Surrogate-model predictions

A-La2O3, As_La–C_La complex by ML-HSE06 hybrid DFT => complex binding energy (As_La^{2-} + C_La^{3-} -> (As_La–C_La)^{5-}, positive means attraction) 0.84 eV
m-HfO2, Hf_O–Sn_Hf complex by estimated HSE06 hybrid DFT => complex binding energy (Hf_O^{0} + Sn_Hf^{-} -> (Hf_O–Sn_Hf)^{-}, positive means attraction) 2.24 eV
monoclinic Ga2O3, La_Ga–Li_Ga complex by ML-estimated HSE06 hybrid DFT => complex binding energy (La_Ga^{0} + Li_Ga^{-} -> (La_Ga–Li_Ga)^{-}, positive means attraction) 0.62 eV
zinc-blende GaP (F-43m), Mg on Ga's site next to interstitial Be by ML-estimated HSE06 hybrid DFT => complex binding energy (neutral pair from neutral constituents, positive means attraction) 1.6 eV
cubic Y2O3 (Ia-3), K on Y's site next to Si on Y's site by ML-predicted HSE06 hybrid DFT => complex binding energy (K_Y^{0} + Si_Y^{2+} -> (K_Y–Si_Y)^{2+}, positive means attraction) 1.2 eV
beta-Si3N4 (P63/m), Zr on Si's site next to interstitial Mn by ML-HSE06 hybrid DFT => complex binding energy (Zr_Si^{0} + Mn_i^{3+} -> (Zr_Si–Mn_i)^{3+}, positive means attraction) 0.41 eV
CuAu-I ordered In0.5Ga0.5As (P-4m2), Mn_Ga–Y_In complex, ordered alloy phase by ML-HSE06 hybrid DFT => complex binding energy (Mn_Ga^{0} + Y_In^{0} -> (Mn_Ga–Y_In)^{0}, positive means attraction) 0.05 eV
GaN, Cd_Ga–Nb_Ga complex by ML-estimated HSE06 hybrid DFT => complex binding energy (Cd_Ga^{-} + Nb_Ga^{2+} -> (Cd_Ga–Nb_Ga)^{+}, positive means attraction) 1.13 eV
ZnSe, Cl_Se–Ta_Zn complex by ML-estimated HSE06 hybrid DFT => complex binding energy (neutral pair from neutral constituents, positive means attraction) 0.92 eV
zinc-blende SiGe (F-43m), Ru on Si's site next to interstitial F, an ordered alloy by surrogate HSE06 hybrid DFT => complex binding energy (Ru_Si^{0} + F_i^{-} -> (Ru_Si–F_i)^{-}, positive means attraction) 0.43 eV
α-quartz SiO2 (P3221), Ge on Si's site next to Li on Si's site by estimated HSE06 hybrid DFT => complex binding energy (Ge_Si^{0} + Li_Si^{-} -> (Ge_Si–Li_Si)^{-}, positive means attraction) 0.49 eV
ordered Hf0.5Zr0.5O2 (Pc), Fe_Zr–W_Hf complex, ordered alloy phase by estimated HSE06 hybrid DFT => complex binding energy (Fe_Zr^{3-} + W_Hf^{3-} -> (Fe_Zr–W_Hf)^{6-}, positive means attraction) -0.7 eV